## PRhSb in P2_1/c, #14, Si-for-P substitution (Si_P), in the growth limit that most favours this defect
ML-r2SCAN with HSE06 band edges results
remark: further charges may be stable
defect formation energy ΔHD,q (q = 0, EF = EV): 1.05 eV

## chalcopyrite CuInTe2, Mg-for-In substitution (Mg_In)
ML-r2SCAN+rVV10 with HSE06 band edges results
remark: further charges may be stable
Ec − ε(0/−): 1.00 eV